Surrogate-model predictions

Crystal  System  Functional  Binding energy (positive if they attract) (C_W(-1) + Ga_W(-2) → C_W–Ga_W(-3)) [eV]
bulk 2H-WS2  one Ga atom in place of a host W atom directly beside the C-on-W substitution  ML-estimated HSE06  -0.07